# Surrogate-model predictions for materials that may not exist (not calculations)

ML-DFT (r2SCAN) run on UCoC2 (uranium cobalt carbide) [P4/nmm, tetragonal] finished: interband part of Im ε(ω) at a photon energy of 1.5 eV = 30.5
ML-DFT (r2SCAN) run on Ti4RuIn intermetallic [P4/mmm, tetragonal] finished: interband part of Im ε(ω) at a photon energy of 1.5 eV = 31.3
ML-DFT (r2SCAN) run on Ni2RhPdAu2 intermetallic [P4mm, tetragonal] finished: interband part of Im ε(ω) at a photon energy of 1.5 eV = 29.3
ML-DFT (r2SCAN) run on Nd2Rh3Al9 [Cmcm] finished: interband part of Im ε(ω) at a photon energy of 1.5 eV = 15.7